Estimates for ideal, clean interfaces

Task: estimate the estimated r2SCAN+rVV10 result for a film of P4/mmm FePt(001) on P4₁2₁2 SiO₂(100) (remark: this method failed a lab check: work of separation).
Answer: ideal work of separation (W_sep) 2.44 J m-2

Q: What does estimated r2SCAN+rVV10 give for a film of I4₁/amd CaCrO₄(100) on R-3m KHoS₂(10-14)?
A: The ideal work of separation (W_sep) is 0.53 J m-2.

Task: estimate the estimated r2SCAN+rVV10 result for a film of I4/mmm Dy₂O₂Te(101) on I4/mmm Sm₂O₂Te(101).
Answer: ideal work of separation (W_sep) 1.75 J m-2

Task: estimate the estimated r2SCAN+rVV10 result for TaN-ended Ta₂N(−12−11) with a Pt(111) overlayer (remark: this method has passed no lab check, and failed one on pairs that react).
Answer: separation work 5.02 J m-2

Task: estimate the estimated r2SCAN+rVV10 result for NiGe(210) with a Re(0001) overlayer (remark: this method has passed no lab check, and failed one on pairs that react).
Answer: separation work 3.21 J m-2

Q: What does estimated r2SCAN+rVV10 give for a film of Cmc2₁ Ca₃Ti₂O₇(100) on Pm-3m LaAlO₃(110)?
A: The ideal work of separation (W_sep) is 1.14 J m-2.

Task: estimate the estimated r2SCAN+rVV10 result for a film of P6/mmm MgB₂(10-10) on P2₁/m Ir₄Si₅(10-1).
Answer: ideal work of separation (W_sep) 3.28 J m-2

Task: estimate the estimated r2SCAN+rVV10 result for a film of P-3m1 Rb₂PtC₂(10-10) on Fd-3m Si(100).
Answer: ideal work of separation (W_sep) 1.04 J m-2

Q: What does estimated r2SCAN+rVV10 give for a film of Pm-3m LaMg(100) on Fm-3m ZrB₁₂(100)?
A: The ideal work of separation (W_sep) is 3.33 J m-2.

Q: What does estimated r2SCAN+rVV10 give for a film of R3m RbIO₃(11-20) on P2₁/m ZrSe₃(001)?
A: The ideal work of separation (W_sep) is 0.23 J m-2.

Q: What does estimated r2SCAN+rVV10 give for a film of Fd-3m ZrW₂(110) on Fm-3m Pt(110)?
A: The ideal work of separation (W_sep) is 6.89 J m-2.

Task: estimate the estimated r2SCAN+rVV10 result for a film of Fm-3m Ir(110) on F-43m AlP(100) (remark: this method failed a lab check: work of separation).
Answer: ideal work of separation (W_sep) 4.13 J m-2

Q: What does estimated r2SCAN+rVV10 give for a film of P6₃/mmc Ru(10-10) on Fm-3m InTe(110)?
A: The ideal work of separation (W_sep) is 2.61 J m-2.

Task: estimate the estimated r2SCAN+rVV10 result for a film of I4₁/amd Sn(110) on Cmcm NaAlF₄(010) (remark: this method failed a lab check: work of separation).
Answer: ideal work of separation (W_sep) 0.22 J m-2

Task: estimate the estimated r2SCAN+rVV10 result for a film of P-3m1 Sb₂Te(0001) on Pnma ThSe₂(001) (remark: this method failed a lab check: work of separation).
Answer: ideal work of separation (W_sep) 0.66 J m-2

Q: What does estimated r2SCAN+rVV10 give for a film of Fm-3m HfO₂(110) on Pnma Sr₃GeO(100)?
A: The ideal work of separation (W_sep) is 1.22 J m-2.